Machine-learning estimates, not calculations

compound	method	remark	W_sep [J/m^2]
I-4 ZnGa2Se4(100) on Pna21 CdP2(100)	ML-r2SCAN+rVV10	-	0.29
MgCu2-type YNi2(100)/Cu3Au-type HfIr3(100) stack	ML-r2SCAN+rVV10	-	4.5
P63/mmc PtSb(10-11) on I4/mmm Ba2ZrO4(001)	ML-r2SCAN+rVV10	this method failed a lab check: work of separation	0.92
NaCl-type PaAs(100)/cubic ZnSe(110) stack	ML-r2SCAN+rVV10	this method failed a lab check: work of separation	0.86